Calculated results with some random noise added

{"formula": "cubic BAs", "sg": "F4̄3m", "case": "Cᵢ migration, zinc-blende, q=-2", "xc": "approximate r²SCAN", "migration barrier (at least along [0 0 1]) [eV]": 1.22}